trigonal Ca4SnGe2Bi6 [#164]
functional: ML-r2SCAN
K_0: 40 GPa

trigonal Al2LaSi2 [#164], (10-12) facet
functional: ML-r2SCAN
E_ads of CO (r2SCAN): -0.8 eV